To the reader: each result here is what a machine-learned model estimates the named functional would give, not a calculation or measurement. Some random noise has been added.

For a system consisting of an extra W atom between lattice sites at the interface of Ru on Ge(001) (remark: an idealized interface), the estimated r2SCAN interfacial dopant segregation energy is -3.6 eV.
Next is an extra Li atom between lattice sites at the interface that Si(001) forms with LaZn (remark: an idealized interface), where estimated r2SCAN puts the minimum segregation energy (interface minus semiconductor interior, at the most favourable site) at 0.1 eV.
For one Zn atom in an interstitial position located at the Si(001)/amorphous Hf2La2O7 boundary (remark: an idealized interface; a learned potential made the glass), we find the estimated r2SCAN interfacial segregation energy (energy at the preferred interface site, taking the semiconductor interior as zero) to be -1.66 eV.
In the estimated r2SCAN description of interstitial Co at an interface site in the alpha-FeSi2/Si(001) stack (remark: an idealized interface), the segregation energy per atom (most stable interface position minus a position inside the semiconductor) is -3.1 eV.
Density functional theory with estimated r2SCAN puts the segregation energy (dopant energy at the best interface site minus that inside the semiconductor) for one Te atom in place of a host Si atom at the boundary between Si(001) and a film of Ni3Ge (remark: an idealized interface) at -1.36 eV.
Q: What is the estimated r2SCAN interface segregation energy (referenced to the dopant inside the semiconductor, negative if the best interface site attracts it) for the Al_Si substitutional defect placed at the BaGe-on-Si(001) interface (remark: an idealized interface)? A: about -1.3 eV.
Estimated r2SCAN puts the interfacial dopant segregation energy for one Bi atom in place of a host Si atom sitting between the Ta film and the Si(110) surface (remark: an idealized interface) at about -1.0 eV.
For the Mo_i defect at the interface of La (fcc) on Si(001) (remark: an idealized interface), we find the estimated r2SCAN segregation energy (dopant energy at the best interface site minus that inside the semiconductor) to be -2.09 eV.
Property: energy of segregation (dopant at the optimal interface site minus dopant in the semiconductor); system: the Hf_i defect in the interfacial region of Hf3Si2/Si(111) (remark: an idealized interface); estimated r2SCAN value: -2.4 eV.
For interstitial H at the interface between HfIr3 and Si(111) (remark: an idealized interface), estimated r2SCAN gives the segregation energy (dopant energy at the best interface site minus that inside the semiconductor) as about -1.0 eV.
As for one Fe atom in an interstitial position where AuZn meets Ge(001) (remark: an idealized interface), the segregation energy per dopant atom with estimated r2SCAN comes out at -2.10 eV.
The segregation energy obtained with estimated r2SCAN for substitutional As located at the Si(110)/Pt2Si boundary (remark: an idealized interface) is -1.3 eV.
The estimated r2SCAN result for the segregation energy of NbNi3 on Si(001) with one Ga atom in place of a host Si atom at the interface (remark: an idealized interface) is -0.9 eV.
The table lists the estimated r2SCAN segregation energy (minimum dopant energy over interface sites minus its energy within the semiconductor) for one Co atom in an interstitial position at the TiSb (relaxed from COD 1531830)/Si(001) interface (remark: an idealized interface) as -2.5 eV.
For Sb substituting for Ge at the interface between YIn (relaxed from COD 1539397) and Ge(110) (remark: an idealized interface), estimated r2SCAN gives the bulk-to-interface segregation energy as about -0.87 eV.
Q: What is the estimated r2SCAN energy of segregation (dopant at the optimal interface site minus dopant in the semiconductor) for the Os/Si(111) interface with a single Mn interstitial (remark: an idealized interface)? A: about -3.2 eV.
The estimated r2SCAN prediction for the interfacial dopant segregation energy of a single O interstitial at the buried interface of Eu-covered Si(001) (remark: an idealized interface) is -2.36 eV.
The short answer is that the estimated r2SCAN segregation energy (energy change on moving the dopant from inside the semiconductor to its most stable interface site) for a substitutional Si atom in the interfacial region of VSi2 (CrSi2 type)/Ge(111) (remark: an idealized interface) is -0.18 eV.
